Properties predicted by machine learning for possibly hypothetical materials (not calculations).

When Hf4Te4IrOs (space group #42) is calculated with ML-DFT (PBEsol), the formation energy from the elements is -0.62 eV atom⁻¹.